Estimated by a model fitted to DFT

When the Al(100)/CdBr2(0001) [4H polytype] interface is calculated with ML-r2SCAN+rVV10 (remark: this method failed a lab check: work of separation), the work of separation is 0.23 J/m².

We ran ML-r2SCAN+rVV10 on the Ti2AlN(0001)/ferroelectric orthorhombic ZrO2(100) interface (remark: this method failed a lab check: work of separation) and found that its work of separation is 3.2 J/m².

When the PrHg(110)/SiS2(100) interface is calculated with ML-r2SCAN+rVV10 (remark: this method failed a lab check: work of separation), the work of separation is 0.89 J/m².

We ran ML-r2SCAN+rVV10 on the Bi4Se3(0001)/ZrSi(001) interface and found that its work of separation is 1.36 J/m².

When the Ti3SiC2(0001)/La2BiO2(103) interface is calculated with ML-r2SCAN+rVV10, the work of separation is 2.53 J/m².

When Fm-3m Co2FeAl(100) on P4/nmm PrOBr(001) is calculated with ML-r2SCAN+rVV10 (remark: this method failed a lab check: work of separation), the work of separation is 0.84 J/m².

We ran ML-r2SCAN+rVV10 on Im-3m Fe(110) on R-3m KTbS2(10-14) (remark: this method failed a lab check: work of separation) and found that its work of separation is 1.59 J/m².

When the TaS2(0001)/Sr3Sn2O7(100) interface is calculated with ML-r2SCAN+rVV10 (remark: this method failed a lab check: work of separation), the work of separation is 0.57 J/m².

When the LuPd(100)/K2SnCl6(110) interface is calculated with ML-r2SCAN+rVV10 (remark: this method failed a lab check: work of separation), the work of separation is 2.48 J/m².

When the CoGa3(001)/TiB(001) interface is calculated with ML-r2SCAN+rVV10, the work of separation is 4.07 J/m².

We ran ML-r2SCAN+rVV10 on the LiPd(10-11)/TaTe4(100) interface and found that its work of separation is 1.5 J/m².

We ran ML-r2SCAN+rVV10 on the SrBr2(001)/Bi2S3(100) interface and found that its work of separation is 0.43 J/m².

We ran ML-r2SCAN+rVV10 on the Sc2C(10-10)/TiGe2(010) interface and found that its work of separation is 2.63 J/m².

We ran ML-r2SCAN+rVV10 on the Au(100)/trigonal La2O3(0001) interface (remark: this method failed a lab check: work of separation) and found that its work of separation is 0.82 J/m².

We ran ML-r2SCAN+rVV10 on Pm-3m LuMg(100) on P2/c MgWO4(110) (remark: this method failed a lab check: work of separation) and found that its work of separation is 2.72 J/m².

When Al(111) on top of antifluorite-structured Na2O(110) is calculated with ML-r2SCAN+rVV10 (remark: this method failed a lab check: a work of adhesion's change between two substrates), the work of separation is 1.41 J/m².

When Pnma Sb2S3(101) on P4/nmm TmOI(001) is calculated with ML-r2SCAN+rVV10, the work of separation is 0.19 J/m².

When the TaIr3(110)/c-BN(110) interface is calculated with ML-r2SCAN+rVV10 (remark: this method failed a lab check: work of separation), the work of separation is 2.23 J/m².

We ran ML-r2SCAN+rVV10 on Pm-3m ScAl3(110) on Pm-3m Pd3Sn(111) and found that its work of separation is 2.9 J/m².

When Fm-3m Al(100) on P63/mmc Ti(0001) is calculated with ML-r2SCAN+rVV10, the work of separation is 3.77 J/m².

We ran ML-r2SCAN+rVV10 on the ZrTe(11-20)/Cd(10-11) interface and found that its work of separation is 1.34 J/m².

When the Pd(100)/RuTe2(100) interface is calculated with ML-r2SCAN+rVV10 (remark: this method failed a lab check: work of separation), the work of separation is 2.45 J/m².

We ran ML-r2SCAN+rVV10 on the SrMg2As2(10-11)/BaMoO4(101) interface and found that its work of separation is 0.6 J/m².

We ran ML-r2SCAN+rVV10 on Sb(0001) on top of orthorhombic perovskite-structured NaTaO3(120) (remark: this method failed a lab check: a work of adhesion's change between two substrates) and found that its work of separation is 0.28 J/m².

We ran ML-r2SCAN+rVV10 on the RhSi(110)/RuSb2(110) interface (remark: this method failed a lab check: work of separation) and found that its work of separation is 1.75 J/m².

We ran ML-r2SCAN+rVV10 on Pnna BiNbO4(010) on Pca21 ZrO2(210) and found that its work of separation is 1.35 J/m².

When Li(110) on CaWO4(001) (scheelite structure) is calculated with ML-r2SCAN+rVV10 (remark: this method failed a lab check: a work of adhesion's change between two substrates), the work of separation is 1.01 J/m².

We ran ML-r2SCAN+rVV10 on the RuAl(100)/InSb(110) interface (remark: this method failed a lab check: work of separation) and found that its work of separation is 3.09 J/m².

We ran ML-r2SCAN+rVV10 on the Ta2Ni(110)/Mg2PN3(100) interface (remark: this method failed a lab check: work of separation) and found that its work of separation is 2.22 J/m².

When the WSi2(001)/Ba2ZnBi2(010) interface is calculated with ML-r2SCAN+rVV10 (remark: this method failed a lab check: work of separation), the work of separation is 1.25 J/m².

When Pm-3m RuAl(111) on P-3m1 SrMg2N2(0001) is calculated with ML-r2SCAN+rVV10 (remark: this method failed a lab check: work of separation), the work of separation is 2.56 J/m².

We ran ML-r2SCAN+rVV10 on Nb(110) on top of Zr-ended orthorhombic perovskite-structured SrZrO3(101) (remark: this method failed a lab check: a work of adhesion's change between two substrates) and found that its work of separation is 1.79 J/m².